{"compound": "R-3m RbPrSe2(10-11) on P-3m1 SrMg2As2(10-11)", "method": "ML-r2SCAN+rVV10", "remark": "this method failed a lab check", "work of interfacial separation [J m-2]": 0.48}
{"compound": "Sn2GeS4", "space_group": "P21", "system": "(001) face", "method": "ML-r2SCAN+rVV10", "ionisation energy [eV]": 5.59}
{"compound": "BeIn2S4", "space_group": "I-42m", "method": "ML-r2SCAN and r2SCAN+rVV10", "ε_s": 8.9}
{"compound": "SrLa7GaAl7O24", "space_group": "R3", "method": "ML-r2SCAN", "formation energy per atom [eV/atom]": -3.44}
{"compound": "Li(110)/Pd2Si(11−21) interface", "method": "ML-r2SCAN+rVV10", "remark": "this method failed a lab check", "work of separation (WoS) [J m-2]": 2.33}
{"compound": "Ta3In3RuO10", "space_group": "Cm", "method": "ML-r2SCAN", "bulk modulus K [GPa]": 140}
{"compound": "P33Se67 glass", "method": "ML-r2SCAN+rVV10", "remark": "a learned potential made the glass", "mass per unit volume [g/cm^3]": 3.75}
{"compound": "Ir(001)/LaOBr(001) interface", "method": "ML-r2SCAN+rVV10 with HSE06 band edges", "n-type Schottky barrier [eV]": 1.93}